Learned estimates of DFT results for known or invented materials (not calculations)

| formula | space group | theory | modulus of rigidity (G) [GPa] |
|---|---|---|---|
| Ag₃Sc₃Pt₄ | Amm2, No. 38 | ML-r2SCAN+rVV10 | 44 |
| La8As8Pt5Rh15 | P-3m1 | ML-r²SCAN | 50 |
| Ba₂Sc₈In₂Ga₂O₃ | I4/mmm, No. 139 | ML-r²SCAN | 35 |
| Zr₆NiBi₂ | P6̄2m, No. 189 | ML-r²SCAN | 62 |